Estimated by a model fitted to DFT

formula  theory  work of separation [J/m²]
MgB₂(10-11) on a Pt₃Ge(211) substrate  surrogate r²SCAN+rVV10  2.97